ML-r2SCAN+rVV10 gives the (100) surface plane of YSiSe3 in #14 an ionisation energy of 5.71 eV. ML-r2SCAN with HSE06's shift gives glassy ZrO2–HfO2–TiO2 (53 mol% ZrO2, 37 mol% HfO2, 10 mol% TiO2) (remark: a learned potential made the glass; this method failed a lab check) an estimated optical band gap Eg from the Tauc plot of 4.52 eV. ML-r²SCAN gives YInSe3NO2 in #185 (remark: without LO-TO splitting) an ω_max(Γ) of 1275 1/cm. ML-r2SCAN+U predicts that the (110) surface plane of Li4Ge9O20 in #88 has an ionisation energy of 6.86 eV.